Q: What does ML-r2SCAN with HSE06 band edges give for the AlP(110)/TaPd₂ interface (remark: this method failed a lab check)?
A: The n-type barrier height is 0.75 eV.

Task: estimate the ML-r2SCAN with HSE06 band edges result for the AlGaAs₂(001)/TiCr₂ interface (remark: this method failed a lab check).
Answer: n-type barrier height 0.86 eV

Task: estimate the ML-r2SCAN with HSE06 band edges result for the ZnSe(001)/PdTe₂ interface (remark: this method failed a lab check).
Answer: n-type barrier height 1.66 eV

Task: estimate the ML-r2SCAN with HSE06 band edges result for ErS on 6H-SiC(0001) (remark: this method failed a lab check; 4f levels left out).
Answer: n-type barrier height 1.18 eV

Task: estimate the ML-r2SCAN with HSE06 band edges result for the Ge(001)/Mo₂N interface (remark: this method failed a lab check).
Answer: n-type barrier height 0.63 eV

Task: estimate the ML-r2SCAN with HSE06 band edges result for CuSe2 on F-terminated diamond(111) (remark: this method failed a lab check).
Answer: n-type barrier height 1.54 eV

Q: What does ML-r2SCAN with HSE06 band edges give for the InGaP₂(001)/Zr₃Cu₄Si₂ interface (remark: this method failed a lab check)?
A: The n-type barrier height is 0.75 eV.

Task: estimate the ML-r2SCAN with HSE06 band edges result for the InAlAs₂(001)/Mo₂N interface (remark: this method failed a lab check).
Answer: n-type barrier height 0.56 eV

Q: What does ML-r2SCAN with HSE06 band edges give for VRh on AlAs(001) (remark: this method failed a lab check)?
A: The n-type barrier height is 0.89 eV.

Q: What does ML-r2SCAN with HSE06 band edges give for the diamond(111)/IrGa interface (remark: this method failed a lab check)?
A: The n-type barrier height is 4.43 eV.

Task: estimate the ML-r2SCAN with HSE06 band edges result for EuSi2 on AlN(0001) (remark: this method failed a lab check).
Answer: n-type barrier height 1.80 eV

Task: estimate the ML-r2SCAN with HSE06 band edges result for the Si(001)/TiFe₂ interface, with interfacial Ir (remark: this method failed a lab check).
Answer: n-type barrier height 0.52 eV